Rb3CdNi2F9 in P-3m1 by ML-r2SCAN+U shifted to the HSE06 gap -> double refraction for 589 nm light 0.0013
NaPaP2 in #166 by ML-r2SCAN shifted to the HSE06 gap -> double refraction for 589 nm light 1.42
ordered Na0.8Li0.2Cl in #12 by ML-r2SCAN shifted to the HSE06 gap -> double refraction for 589 nm light 0.0015
LiCoInF6 in P42nm by ML-r2SCAN+U shifted to the HSE06 gap -> double refraction for 589 nm light 0.031
HgSr2N2 in #164 by ML-r2SCAN+rVV10 shifted to the HSE06 gap -> double refraction for 589 nm light 0.82
CuTeHO3 in C2/m by ML-r2SCAN+rVV10 shifted to the HSE06 gap -> double refraction for 589 nm light 0.35
NaLaZr2O6 in #44 by ML-r2SCAN shifted to the HSE06 gap -> double refraction for 589 nm light 0.0224
ordered KMgSb0.5P0.5 in #1 by ML-r2SCAN shifted to the HSE06 gap+SOC -> double refraction for 589 nm light 0.169
AlGeBO5 in #166 by ML-r2SCAN shifted to the HSE06 gap -> double refraction for 589 nm light 0.026
Tb4Mg3BClO10 in #14 by ML-r2SCAN shifted to the HSE06 gap -> double refraction for 589 nm light 0.031
CeI2Cl6 in C2/c by ML-r2SCAN+rVV10 shifted to the HSE06 gap -> double refraction for 589 nm light 0.90
Sr4SiN4 in #14 by ML-r2SCAN shifted to the HSE06 gap -> double refraction for 589 nm light 0.131
B4H8Br4STe in #2 by ML-r2SCAN+rVV10 shifted to the HSE06 gap -> double refraction for 589 nm light 0.26
BaPu2CrMoO10 in #193 by ML-r2SCAN+U shifted to the HSE06 gap -> double refraction for 589 nm light 0.40
AlCrW2O8 in Cm by ML-r2SCAN+U shifted to the HSE06 gap -> double refraction for 589 nm light 0.39
CaEu3Y2Cu3S9 in P21 by ML-r2SCAN shifted to the HSE06 gap -> double refraction for 589 nm light 0.208
NaDyF4 in #160 by ML-r2SCAN+U shifted to the HSE06 gap -> double refraction for 589 nm light 0.0078
RhSeCl in #156 by ML-r2SCAN+rVV10 shifted to the HSE06 gap -> double refraction for 589 nm light 0.66
Zn2CoV2O8 in #64 by ML-r2SCAN+U shifted to the HSE06 gap -> double refraction for 589 nm light 0.062
Sr3MnSi2O8 in #164 by ML-r2SCAN shifted to the HSE06 gap -> double refraction for 589 nm light 0.032
Sr2YAuTe5 in #36 by ML-r2SCAN shifted to the HSE06 gap+SOC -> double refraction for 589 nm light 0.42
K3AlO3 in #12 by ML-r2SCAN shifted to the HSE06 gap -> double refraction for 589 nm light 0.0231
CsTiON in #29 by ML-r2SCAN shifted to the HSE06 gap -> double refraction for 589 nm light 0.111
PbF4 in P212121 by ML-r2SCAN+rVV10 shifted to the HSE06 gap -> double refraction for 589 nm light 0.038